Surrogate-model predictions for known or invented materials (not first-principles results).

Formula, Symmetry, System, Theory, Remark, Result
Au2Bi on Ge(001), -, -, ML-r²SCAN, -, interface energy 0.42 J/m²
yttrium potassium magnesium telluride (YKMgTe3), "P21/m, no. 11", -, ML-r2SCAN+rVV10, -, hole mass 0.77 m_e
"ZnxCd1−xSe (x = 0.0625)/InxAl1−xP (x = 0.75), coherently strained to (001)-oriented InP0.9375Sb0.0625", -, -, ML-HSE06 + SOC, this method failed a lab check, electron barrier from the first layer into the second 0.64 eV
LaPdBi2 intermetallic, "P4/nmm, no. 129", (113) surface plane, ML-r2SCAN+rVV10, -, work function 3.91 eV
zinc cadmium telluride (Zn3CdTe4), "P-4m2, no. 115", (114) surface plane, ML-r²SCAN, -, ionization energy 5.45 eV
Fe2AsP3, "Pm, no. 6", -, ML-r²SCAN, -, mean electron mass 1.37 m_e
YTa7O19 (yttrium heptatantalate), "P-6c2, no. 188", -, ML-r²SCAN, -, mean linear thermal expansion at 300 K 4.8 ppm/K
Cr3In intermetallic, "Pm-3n, no. 223", (211) surface plane, ML-r²SCAN, -, work function 4.15 eV
nickel bismuth antimonide (Ni9Bi2Sb), "P4/mmm, no. 123", -, ML-r²SCAN, -, estimated band gap 0.00 eV
amorphous Hf62Si38 oxynitride with 40% N, -, -, ML-r2SCAN+rVV10, a learned potential made the glass, density 7.38 g/cm³
Ti3Ge (110) on top of MgSiO3 (110) [C2/c], -, -, ML-r2SCAN+rVV10 with HSE06 band edges, this method failed a lab check, electron barrier 1.56 eV
Nb2Zn5Al, P4/mmm, -, ML-r²SCAN, -, bulk modulus 137 GPa
amorphous Hf70Zn20Si10 oxide, -, -, ML-r2SCAN+rVV10, a learned potential made the glass, density 8.24 g/cm³
"In2Se3 (10-10)/tetragonal ZrO2 (001) heterojunction, coincidence cell 2", -, -, ML-r2SCAN+rVV10 with HSE06 band edges, -, valence offset (film less substrate) 2.73 eV
Ge3Si13, P1, Sb on Ge's site, ML-HSE06, further charges may be stable, transition level above valence band (+1/0) 1.07 eV
NpPSe, "Immm, no. 71", (107) surface plane, ML-r²SCAN, -, work function 4.33 eV